ML-HSE06 predicts that amorphous Al51Sb37Mg6Zr6 oxynitride with 30% N (remark: a learned potential made the glass) has a predicted Eg (with band tails) of 3.11 eV. ML-r²SCAN predicts that a dilute Mn solute in Ir in Fm-3m has a solution enthalpy referenced to the pure solute element of -0.92 eV. ML-r²SCAN gives Cd3Nb on amorphous ZrO2 (remark: a learned potential made the glass; this method failed a lab check) a metal gate effective work function of 3.87 eV. ML-HSE06 + spin-orbit coupling gives the GaSb/Al0.375Ga0.625Sb interface, coherently strained to (001)-oriented GaP0.25Sb0.75 (remark: this method failed a lab check) an electron barrier from the first layer into the second layer of 0.09 eV. ML-r2SCAN+rVV10 predicts that amorphous 33.8La2O3-42.6ZrO2-13.2Y2O3-10.3SrO (mol%) (remark: a learned potential made the glass) has a density of 5.70 g/cm³. ML-r²SCAN gives K4Al3Ge3O12F in P-43n, cubic (remark: without LO-TO splitting) an ω_max(Γ) of 971 cm-1. ML-r²SCAN gives Ge5PdSb2 in Immm, orthorhombic a predicted bandgap energy of 0.00 eV. ML-r²SCAN predicts that a ScNiGa2/GaAs (110) Schottky junction has an interfacial energy of 0.60 J/m2. ML-r²SCAN gives La3Mg3Ir2Pd in P-62m, hexagonal a rigidity modulus of 27.4 GPa. ML-r²SCAN gives the (100) facet of Zn3LaAlO6 in P2_1/c, monoclinic a surface formation energy of 0.98 J/m2. ML-r2SCAN+rVV10 with HSE06 band edges predicts that monolayer GaSe on TiN(110) (remark: this method failed a lab check) has an n-type Schottky barrier height of 0.90 eV. ML-r²SCAN predicts that Ir5Rh4Al in Amm2, orthorhombic has a rigidity modulus of 155 GPa.